A fitted model's guesses for possibly hypothetical materials (not calculations).

Calculations on the (001) surface of Pr2B4S8ICl (space group P-1) with ML-r2SCAN+rVV10 (remark: 4f levels left out) yield a VBM depth below vacuum of 6.73 eV. Calculations on the (100) facet of TaNi6O8Cl (space group No. 225) with ML-r2SCAN+U+rVV10 yield a VBM depth below vacuum of 6.28 eV. Calculations on the (0001) surface of Mn3Nb2O8 (space group P-3) with ML-r2SCAN+U yield a VBM depth below vacuum of 5.06 eV. With ML-r2SCAN+rVV10, we obtain for the (010) facet of SiTeO5 (space group No. 33) a VBM depth below vacuum of 8.83 eV.